Approximate values from a learned model (not first-principles results)

Within ML-r2SCAN+rVV10 and r2SCAN, BiGa3Te6 in #160 is found to have a polaron-renormalized electron effective mass of 0.26 m0.
Within ML-DFT-r2SCAN, Zn3GaAlO6 in #160 is found to have a polaron-renormalized electron effective mass of 0.36 m0.
Within ML-DFT-r2SCAN, TmBO3 in C2/c is found to have a polaron-renormalized electron effective mass of 4 m0.
Within ML-r2SCAN+rVV10 and r2SCAN, CuC3N3H4Cl in #2 is found to have a polaron-renormalized electron effective mass of 6 m0.
Within ML-DFT-r2SCAN, Ga2ZrO5 in #4 is found to have a polaron-renormalized electron effective mass of 0.5 m0.
Within ML-r2SCAN+rVV10 and r2SCAN, CsTbCdSe3 in #63 is found to have a polaron-renormalized electron effective mass of 0.7 m0.
Ca2Mg3Zn15Se20 in #197 was studied in ML-DFT-r2SCAN, where its polaron-renormalized electron effective mass equals 0.19 m0.
Within ML-DFT-r2SCAN, cadmium orthogermanate in #62 is found to have a polaron-renormalized electron effective mass of 0.32 m0.
Within ML-DFT-r2SCAN, KNb3O8 in Cmcm is found to have a polaron-renormalized electron effective mass of 3.5 m0.
TlP2Se4O2 in #162 was studied in ML-DFT-r2SCAN, where its polaron-renormalized electron effective mass equals 0.8 m0.
Within ML-DFT-r2SCAN, Ni2HfSnSe6 in #146 is found to have a polaron-renormalized electron effective mass of 0.8 m0.
Within ML-r2SCAN+rVV10 and r2SCAN, ordered KAs0.5Sb0.5 in #225 is found to have a polaron-renormalized electron effective mass of 0.37 m0.
RbInP4O12 in #15 was studied in ML-DFT-r2SCAN, where its polaron-renormalized electron effective mass equals 1.3 m0.
ZrNbGa2BiO9 in #11 was studied in ML-DFT-r2SCAN, where its polaron-renormalized electron effective mass equals 3.1 m0.
Ba2NbN3 in #15 was studied in ML-DFT-r2SCAN, where its polaron-renormalized electron effective mass equals 1.4 m0.
antiperovskite Mg3PN was studied in ML-DFT-r2SCAN, where its polaron-renormalized electron effective mass equals 0.4 m0.